Approximate values from a learned model (not calculations)

With ML-DFT (r2SCAN), we obtain for monoclinic Ba5PdAu in C2/c, No. 15 an interband part of Im ε(ω) at a photon energy of 0.5 eV of 49.
Calculations on monoclinic NiPt2Te4 in C2/m, No. 12 with ML-DFT (r2SCAN) yield an interband part of Im ε(ω) at a photon energy of 0.5 eV of 86.
With ML-DFT (r2SCAN), we obtain for trigonal Sr2LaNi4Sn3 in P-31m, No. 162 an interband part of Im ε(ω) at a photon energy of 0.5 eV of 54.
Calculations on Y3Co7Si2Ge2 in C2/m with ML-DFT (r2SCAN) yield an interband part of Im ε(ω) at a photon energy of 0.5 eV of 53.
Calculations on tetragonal MgZrCoOs in P4mm, No. 99 with ML-DFT (r2SCAN) yield an interband part of Im ε(ω) at a photon energy of 0.5 eV of 44.7.
Calculations on Ca7Y8Si2Ge14Ir8Rh in C2/m with ML-DFT (r2SCAN) yield an interband part of Im ε(ω) at a photon energy of 0.5 eV of 41.5.
Calculations on tetragonal Ca2Rh4ZnSn3 in P-4m2, No. 115 with ML-DFT (r2SCAN) yield an interband part of Im ε(ω) at a photon energy of 0.5 eV of 72.
Calculations on orthorhombic NiPd3As2 in Ibam, No. 72 with ML-DFT (r2SCAN) yield an interband part of Im ε(ω) at a photon energy of 0.5 eV of 60.
Calculations on SmZrSb in P63/mmc with ML-DFT (r2SCAN) yield an interband part of Im ε(ω) at a photon energy of 0.5 eV of 43.3.
Calculations on IrPtCu4Ge2 in P-6m2 with ML-DFT (r2SCAN) yield an interband part of Im ε(ω) at a photon energy of 0.5 eV of 49.
With ML-DFT (r2SCAN), we obtain for PrCo2Ge2 in I4/mmm an interband part of Im ε(ω) at a photon energy of 0.5 eV of 41.3.
Calculations on AgGa4Al7 in P-3m1 with ML-DFT (r2SCAN) yield an interband part of Im ε(ω) at a photon energy of 0.5 eV of 241.
With ML-DFT (r2SCAN), we obtain for tetragonal BaAg2Zn4 in I4/mmm, No. 139 an interband part of Im ε(ω) at a photon energy of 0.5 eV of 50.
With ML-DFT (r2SCAN), we obtain for trigonal MgZrPd2Au2 in P-3m1, No. 164 an interband part of Im ε(ω) at a photon energy of 0.5 eV of 66.
Calculations on rhombohedral Ti3SbN2 in R-3, No. 148 with ML-DFT (r2SCAN) yield an interband part of Im ε(ω) at a photon energy of 0.5 eV of 75.
Calculations on tetragonal Ca2Rh5AlZn2 in P4/mbm, No. 127 with ML-DFT (r2SCAN) yield an interband part of Im ε(ω) at a photon energy of 0.5 eV of 68.
Calculations on monoclinic Y4GeAs2Se in P2/m, No. 10 with ML-r²SCAN+rVV10 yield an interband part of Im ε(ω) at a photon energy of 0.5 eV of 13.8.
With ML-DFT (r2SCAN), we obtain for orthorhombic Cs2V15As3Se9Br6 in Pmmm, No. 47 an interband part of Im ε(ω) at a photon energy of 0.5 eV of 3.83.
With ML-DFT (r2SCAN), we obtain for rhombohedral MgAg4Al2 in R-3m, No. 166 an interband part of Im ε(ω) at a photon energy of 0.5 eV of 63.
With ML-DFT (r2SCAN), we obtain for CaAu2Sn2 in P4/nmm an interband part of Im ε(ω) at a photon energy of 0.5 eV of 53.
With ML-DFT (r2SCAN), we obtain for tetragonal Sr2NbFe5B2 in P4/mbm, No. 127 an interband part of Im ε(ω) at a photon energy of 0.5 eV of 50.
With ML-DFT (r2SCAN), we obtain for monoclinic TiNb2Zn4Ni in Pc, No. 7 an interband part of Im ε(ω) at a photon energy of 0.5 eV of 65.
Calculations on tetragonal Cr6ZnFe in P4/mmm, No. 123 with ML-DFT (r2SCAN) yield an interband part of Im ε(ω) at a photon energy of 0.5 eV of 29.5.
With ML-DFT (r2SCAN), we obtain for tetragonal Cu2GaSi in P4/mmm, No. 123 an interband part of Im ε(ω) at a photon energy of 0.5 eV of 57.